| Compound | Theory | Remark | V_t shift [V] |
|---|---|---|---|
| amorphous SiO2/HfO2 with an oxide layer of 75% V and 25% Hg | ML-r2SCAN meta-GGA | a learned potential made the glass; this method failed a lab check; the HfO2 is largely crystalline | -0.45 |
| amorphous SiO2/HfO2 with an oxide layer of 75% Ti and 25% In | ML-r2SCAN meta-GGA | a learned potential made the glass; this method failed a lab check; the HfO2 is largely crystalline | -0.09 |